Estimates, from a fitted model

For each compound: ML-estimated highest phonon frequency ω_max [THz]; ML-estimated formation enthalpy per atom [eV/atom]; ML-estimated melting temperature [kelvin]; ML-estimated bulk modulus K [GPa]; ML-estimated volume per atom [Å^3]
Ag2MoS4: 14.7 -0.35 863 19.6 23.7
Ir2AsBrO4: 21.6 -0.9 1245 88 14.75
GdPdSi: 9.37 -1.0 1771 113 19.00
TbNd2BrO4: 16.8 -3.6 2128 86 17.62
Fm-3m VB12: 32.6 -0.17 2179 229 7.40
Ni2NdSbO6: 21.2 -2.1 2083 165 11.66
Sn3SbO5F: 22.4 -1.7 1078 42.8 16.67
Rb4MnO3: 14.3 -1.5 1026 32.8 23.0
LiBr0.91Cl0.09: 5.99 -1.8 801 27.2 20.7
P3m1 MgAlGeH: 34.4 -0.19 874 50.0 16.71
CClP: 47.9 0.25 324 7.4 24.2
CaHo2O4: 19.1 -3.7 2413 122 13.83
CsBrF4: 16.4 -1.7 438 12.5 20.7
Na1.84Li0.16O2: 25.2 -1.4 924 49.7 12.46
Mn2P2Se5O: 20.3 -0.68 1032 33.1 22.4
P-62m Nd2O0.1Zn5.9Ge3: 7.52 -0.50 1268 83 18.65
AlPMoO7: 37.5 -2.5 1079 35.1 13.57
Fd-3m Sc2ZnO4: 19.7 -3.3 2346 173 11.75
Mg2PdPb2Cl10: 11.0 -1.5 697 26.3 25.4
Si2As: 14.7 -0.12 1315 55 20.5
CuAg(SeO4)2: 27.9 -0.69 730 37.8 13.37
Sr2Bi0.0582Fe0.9118Te0.89O6: 22.8 -2.4 1775 155 12.59
Na6CdO4: 13.4 -1.5 1205 55 14.47
Sn0.9Ge0.1ClI: 7.17 -0.76 516 20.7 32.1